Sr2GeSiN4 (I-4) (temperature: 300) was studied in ML-DFT-r2SCAN, where its isotropic average of the lattice thermal conductivity tensor at 300 K without isotopic disorder (phonon Boltzmann equation, r2SCAN meta-GGA) equals 5.5 W/(m K).

BiSc₄Y₃O₁₂ (Pmmm, no. 47) (temperature: 300) was studied in ML-DFT-r2SCAN, where its isotropic average of the lattice thermal conductivity tensor at 300 K without isotopic disorder (phonon Boltzmann equation, r2SCAN meta-GGA) equals 3.06 W/(m K).

CeThPd2O8 (I41/amd) was studied in ML-DFT-r2SCAN, where its isotropic average of the lattice thermal conductivity tensor at 300 K without isotopic disorder (phonon Boltzmann equation, r2SCAN meta-GGA) equals 11.9 W/(m K).

Sr₄TePtO₉ (P1̄, no. 2) (calculated at 300 K) was studied in ML-DFT-r2SCAN, where its κ_lat without phonon-isotope scattering equals 1.99 W/(m K).

CdFr₂Te₂Se (Ima2, no. 46) was studied in ML-DFT-r2SCAN, where its isotropic average of the lattice thermal conductivity tensor at 300 K without isotopic disorder (phonon Boltzmann equation, r2SCAN meta-GGA) equals 0.33 W/(m K).

Sn₂Te₃ (P1, no. 1) (temperature: 300) was studied in ML-r2SCAN+rVV10, where its isotropic average of the lattice thermal conductivity tensor at 300 K without isotopic disorder (phonon Boltzmann equation, r2SCAN meta-GGA) equals 0.38 W/(m K).

Sc₄CaSrO₈ (Imm2, no. 44) (calculated at 300 K) was studied in ML-DFT-r2SCAN, where its κ_lat without phonon-isotope scattering equals 4.3 W/(m K).

Within ML-r2SCAN+U, Ba₂NiAl₂O₆ (C2/m, no. 12) (calculated at 300 K) is found to have a κ_lat without phonon-isotope scattering of 3.6 W/(m K).

Within ML-DFT-r2SCAN, GdB₃O₆ (C2/m, no. 12) (calculated at 300 K) is found to have a κ_lat without phonon-isotope scattering of 5.3 W/(m K).

Within ML-r2SCAN+rVV10, C₁₀H₁₁ClO₄S (P2₁, no. 4) (calculated at 300 K) is found to have a κ_lat without phonon-isotope scattering of 1.27 W/(m K).

NdK₃P₂S₈ (P2₁/c, no. 14) (calculated at 300 K) was studied in ML-DFT-r2SCAN, where its κ_lat without phonon-isotope scattering equals 0.49 W/(m K).

Within ML-DFT-r2SCAN, Sn₁₂EuNa₁₀ (I4̄3m, no. 217) (temperature: 300) is found to have an isotropic average of the lattice thermal conductivity tensor at 300 K without isotopic disorder (phonon Boltzmann equation, r2SCAN meta-GGA) of 0.49 W/(m K).

Fe₃HfO₅ (Cmcm, no. 63) (calculated at 300 K) was studied in ML-r2SCAN+U, where its κ_lat without phonon-isotope scattering equals 4.5 W/(m K).

Within ML-DFT-r2SCAN, KTeSiS₃ (C2/m, no. 12) (temperature: 300) is found to have an isotropic average of the lattice thermal conductivity tensor at 300 K without isotopic disorder (phonon Boltzmann equation, r2SCAN meta-GGA) of 0.65 W/(m K).

Bi₂Sr₉Te₆ (P2₁/c, no. 14) (temperature: 300) was studied in ML-r2SCAN+rVV10, where its isotropic average of the lattice thermal conductivity tensor at 300 K without isotopic disorder (phonon Boltzmann equation, r2SCAN meta-GGA) equals 1.38 W/(m K).

PbSiO₃ (I4/m, no. 87) (calculated at 300 K) was studied in ML-DFT-r2SCAN, where its κ_lat without phonon-isotope scattering equals 1.43 W/(m K).